Sc₄RuPd₂Sn (#166) by ML-r2SCAN → predicted energy gap including spin-orbit interaction 0.00 eV
PdSe (#166) by ML-r²SCAN+rVV10 → predicted energy gap including spin-orbit interaction 0.00 eV
ordered Ca₃Cu₂I₀.₅Cl₁.₅O₄ (#15) by ML-r²SCAN+U+rVV10 → predicted energy gap including spin-orbit interaction 1.34 eV
CsAg₂TaTe₄ (#40) by ML-r²SCAN+rVV10 → predicted energy gap including spin-orbit interaction 1.37 eV
BaPdSe2 (Cmcm) by ML-r²SCANh → predicted energy gap including spin-orbit interaction 0.87 eV
C11H13NS4 (P-1) by ML-HSE06 → predicted energy gap including spin-orbit interaction 2.05 eV
Na2InUBr6 (Fm-3m) by ML-r²SCAN+U → predicted energy gap including spin-orbit interaction 2.10 eV
Sr₂CdWO₆ (#87) by ML-GW (G₀W₀@r²SCAN) → predicted energy gap including spin-orbit interaction 5.04 eV
La3N3Ga (Cmcm) by ML-r2SCAN → predicted energy gap including spin-orbit interaction 0.00 eV
Ta₂W₁₅In₂Sb (#164) by ML-r2SCAN → predicted energy gap including spin-orbit interaction 0.00 eV
BaHfTiSnO6 (R3m) by ML-HSE06 → predicted energy gap including spin-orbit interaction 3.03 eV
SrLaAuS₃ (#4) by ML-HSE06 → predicted energy gap including spin-orbit interaction 2.12 eV